Machine-learning estimates, not calculations

surrogate r2SCAN+rVV10 predicts that Cu3Au (111) on a HfSiO4 (101) (zircon type) substrate (remark: this method failed a lab check: a work of adhesion's change between two substrates) has a W_sep of 1.06 J m⁻².